Estimates, from a fitted model

Columns: ML-estimated elastic constant C12 [GPa]; ML-estimated Debye temperature [kelvin]; ML-estimated formation energy [eV/atom]
MgNi = 70, 400, -0.15
Sr3B2(GeO4)3 = 68, 480, -2.71
Ba0.0049Mg0.069Sr0.0761Al1.9Fe2.925Si3O12 = 111, 710, -2.76
Al0.8Co6.1936Ni0.1264W0.88 = 172, 460, -0.10
SiMnAu2 (space group Fm-3m) = 112, 170, -0.15
Ni0.9Mn0.1 = 133, 450, -0.09
MnAs2 = 33.1, 350, -0.27
Cs7Rb2Lu2Sc2Cl21 = 10.7, 180, -2.46
Ca5As3BrO12 = 47.4, 420, -2.62
NCl3 (trichloramine) = 3.88, 160, 0.09
Ga0.04Al0.76Co6.32W0.88 = 169, 450, -0.09
NaInCl4 = 10.8, 170, -1.59
LuCo2B2C (space group I4/mmm, #139) = 156, 430, -0.48
Mn0.82Zn0.18O = 109, 490, -1.97
Na3PbI3Cl2 = 12.4, 150, -1.38
NaTaS3 = 26.3, 240, -1.17